crystal  symmetry  case  theory  remark  result
LiPd7  Fm-3m  (110) surface  ML-r²SCAN  -  specific surface energy 1.7 J m-2
K<sub>6</sub>Ga<sub>2</sub>RuS<sub>3</sub>O<sub>3</sub>  P2<sub>1</sub>/m, monoclinic  -  ML-r²SCAN+rVV10  -  B<sub>0</sub> 34 GPa
Cs<sub>2</sub>Mg<sub>2</sub>RhSb<sub>3</sub>O<sub>12</sub>  P-4, tetragonal  absolute temperature 300 K  ML-r²SCAN  -  isotopically pure κ<sub>ph</sub> 4 W m⁻¹ K⁻¹
Na4LiTl2AgBr6Cl6  P21/m  -  ML-HSE06  -  predicted band gap 1.5 eV
Ni (001) on orthorhombic perovskite-type CaTiO<sub>3</sub> (001)  -  -  ML-r²SCAN+rVV10 with HSE06 band edges  -  φ<sub>Bn</sub> 0.3 eV
monolayer GaS on Zn(10-10)  -  -  ML-r²SCAN+rVV10 with HSE06 band edges  this method failed a lab check  φ<sub>Bn</sub> 0.7 eV
Rb<sub>2</sub>Zr<sub>10</sub>Sc<sub>8</sub>BeN<sub>18</sub>  P4/mmm, tetragonal  -  ML-r²SCAN  -  B<sub>0</sub> 166 GPa
Hf<sub>2</sub>N<sub>2</sub>Se  P6<sub>3</sub>/mmc, hexagonal  Se<sub>N</sub>  ML-r²SCAN with HSE06 band edges  further charges may be stable  transition level ε(1+/0) measured from the VBM 1.4 eV